Approximate values: calculated results with some random noise added.

We report the approximate HSE06 + SOC hole barrier from CdS0.8125Te0.1875 into Zn0.8125Mg0.1875Se0.1875Te0.8125 for CdS0.8125Te0.1875/Zn0.8125Mg0.1875Se0.1875Te0.8125, (001) orientation, at the in-plane lattice constant of GaSb as -0.48 eV.
The short answer is that the approximate HSE metastable E_CBM - E(4+/3+) for a pair made of substitutional sulfur on the oxygen site and substitutional titanium on the hafnium site (S_O–Ti_Hf) in baddeleyite-type hafnium dioxide is 3.3 eV.
Note on P21/c As2S3(010) on I-42d AgInS2(110): electron barrier from AgInS2 into As2S3 with approximate r2SCAN+rVV10 with HSE06 band edges is about 0.57 eV.
At the approximate HSE level, the association energy for neutral pair from neutral constituents (energy released on pairing) for F on O's site next to a vacancy of O in tetragonal SrTiO3 (I4/mcm) (remark: sensitive to the host's soft mode; the perfect host can distort, which the reference lacks) is -0.1 eV.
Checked the approximate r²SCAN E(0/1−) - E_VBM for a pair made of substitutional carbon on the silicon site and substitutional hafnium on the silicon site (C_Si–Hf_Si) in beta-trisilicon tetranitride and got about 2.71 eV.
[approximate r2SCAN with HSE06 band edges] The barrier height ΦBn for the YC2/AlGaSb2(001) interface (remark: this method failed its lab check) is about 0.45 eV.
For a cubic Ge(100)/tetragonal Zn3P2(001) stack, we find the approximate r2SCAN+rVV10 with HSE06 band edges electron barrier from Zn3P2 into Ge to be about -0.10 eV.
At the approximate HSE level, the 2D migration barrier in the (0 0 1) plane for interstitial molybdenum diffusion in hexagonal lanthanum(III) oxide (6+ charge state) is about 1.64 eV.
The entry for the interface of In0.5Al0.5P on In0.5Ga0.5P(001) records the approximate HSE electron barrier from In0.5Ga0.5P into In0.5Al0.5P as 0.22 eV.
Entry for a pair made of substitutional scandium on the hafnium site and substitutional strontium on the hafnium site (Sc_Hf–Sr_Hf) in o-hafnium dioxide (Pca21, No. 29) (remark: the host may rearrange around Sc_Hf–Sr_Hf(+1)): approximate HSE E(1+/0) - E_VBM = 0.89 eV.
At the approximate r²SCAN level, the segregation energy at the most favorable site for Ag alloyed with H (T = 400 K) is -0.4 eV.
With the approximate r²SCAN functional, the upper limit of the migration energy for three-dimensional diffusion for interstitial aluminum diffusion in tetragonal zirconium oxide (3+ charge state) (remark: 1 of the search's elastic bands or relaxations gave no result, which could hide a lower path; The r2SCAN search in 96 sites also met a path whose top is at only about 2.1 eV) works out to about 3.55 eV.
For reference, the approximate r²SCAN migration energy (Em) for three-dimensional transport for Va_W-mediated Nb_W diffusion in bcc wolfram is 1.24 eV.
The energy of segregation to the interface from within Si0.5Ge0.5 that approximate HSE assigns to substitutional Sb on Ge or Si sites at the Si0.5Ge0.5/Ge(001) interface (1.55·10¹⁴ at./cm²) (remark: the alloy is an ordered stand-in) is about 0.07 eV.
Checked the approximate HSE association energy for (B_Si–P_Si)′′′′ formed from B_Si′ + P_Si′′′ (energy released on pairing) for a pair made of substitutional boron on the silicon site and substitutional phosphorus on the silicon site (B_Si–P_Si) in sinoite (disilicon dinitride oxide) (remark: some electrons of B_Si–P_Si(-4) may be the host's own; B_Si–P_Si(-4) may not be converged; the host may rearrange around B_Si–P_Si(-4); some electrons of P_Si(-3) may be the host's own) and got -0.84 eV.
Q: What is the approximate HSE E(4+/3+) - E_VBM for Ge on Al's site next to a vacancy of N in wurtzite AlN (P63mc) (remark: Ge_Al–v_N(+4) may not be converged; at or just beyond a band edge in HSE06)? A: 0.4 eV.
Approximate r²SCAN puts the migration energy along [1 0 1] for interstitial zirconium diffusion in monoclinic hafnium dioxide (2+ charge state) at about 2.42 eV.
Our approximate HSE estimate of the segregation energy from bulk Si for Tl_Ge or Tl_Si at the interface between Si and the Si0.75Ge0.25(001) substrate (1.66·10¹⁴ at./cm²) (remark: the alloy is an ordered stand-in) is -0.2 eV.
